Predictions of a model fitted to DFT for materials that may not exist (not calculations):

- tin(110)/BaPdS2(110) interface: ML-r²SCAN+rVV10 with HSE06 band edges (remark: this method failed a lab check) electron injection barrier 0.12 eV
- Sc2Y2Ge2C (I4/mmm, No. 139): ML-r²SCAN ΔE_f -1.00 eV/atom
- strontium lanthanum oxide (SrLa2O4) (Fd-3m, No. 227), at T = 300 K: ML-r²SCAN isotope-pure lattice thermal conductivity (LTC) 8.5 W m-1 K-1
- Ca8MnFeHg2Se12 (I222): ML-r²SCAN+rVV10 ΔE_f -1.64 eV/atom
- Ba10Sr5Ge3P6 (Pmc21), at 300 K: ML-r²SCAN isotope-pure lattice thermal conductivity (LTC) 0.73 W m-1 K-1
- Au alloyed with In (T = 800 K): ML-r²SCAN grain boundary segregation free energy -0.24 eV
- mercury beryllium selenide (HgBeSe2) (P-4m2, No. 115), temperature: 300: ML-r²SCAN mean κ_lat at room temperature with no phonon–isotope scattering (r2SCAN phonon BTE) 2.55 W m-1 K-1
- F-43m InSb(110) on R3m Sb2TeSe2(0001): ML-r²SCAN+rVV10 (remark: this method failed a lab check) work per unit area to separate the interface into two free surfaces 0.25 J/m2
- cobalt disilicide (110)/NdMg2(110) interface: ML-r²SCAN+rVV10 (remark: this method failed a lab check) work per unit area to separate the interface into two free surfaces 2.82 J/m2
- lithium cadmium titanium oxide (Li2CdTiO4) (C2/m, No. 12): ML-r²SCAN optical dielectric constant 4.61
- BaSr6O(AsO4)4 (P1): ML-r²SCAN effective mass of holes 18.0 m₀
- Zn4CrN4S (I-4), Al on Zn's site: an ML model of the study of a defect (r²SCAN+rVV10, against HSE06's band edges) (remark: further charges may be stable) mid-gap defect formation energy in the most favourable chemical-potential limit -0.04 eV
- Nb2TiZnPb4O12 (Pm, No. 6): ML-r²SCAN rigidity modulus 42.3 GPa
- La3Y2Mg intermetallic (P4/mmm, No. 123): ML-r²SCAN plasma frequency ω_p 2.72 eV
- Al2CuGe2Rh (P-4): ML-PBEsol bulk resistivity at room temperature 21.7 μΩ cm
- rubidium sodium zinc sulfide (RbNaZnS2) (C2/c, No. 15), at T = 300 K: ML-r²SCAN+rVV10 isotope-pure lattice thermal conductivity (LTC) 1.20 W m-1 K-1
- AgSbSi2B6(0001) (R-3, No. 148): ML-r²SCAN+rVV10 ionization potential 4.44 eV
- Ti5B2 (C2/c), (10-1) surface: ML-r²SCAN workfunction 3.55 eV
- Nb2LaCaS3N3(010) (Pm, No. 6): ML-r²SCAN ionization potential 5.26 eV
- GaGeO3 (P-31m), Pt on Ga's site: an ML model of the study of a defect (r²SCAN, against HSE06's band edges) (remark: further charges may be stable) mid-gap defect formation energy in the most favourable chemical-potential limit 3.85 eV
- platinum iridium oxide (Pt7IrO16) (Immm, No. 71), (010) surface plane: ML-BEEF-vdW, on RPBE's structures adsorption energy ΔE_S calculated with the BEEF-vdW functional -0.03 eV
- nickel platinum silicide (NiPt3Si4) (P21/m, No. 11), (012) surface plane: an ML model of the study of adsorption in HSE06 (starting from r²SCAN's structures) HSE06 ΔE_ads(H) -0.89 eV
- AuTa3C2Se2(0001) (R-3m, No. 166): ML-r²SCAN workfunction 4.46 eV
- titanium silicide (Ti3Si) (Pm-3n, No. 223), (210) surface plane: ML-r²SCAN workfunction 3.90 eV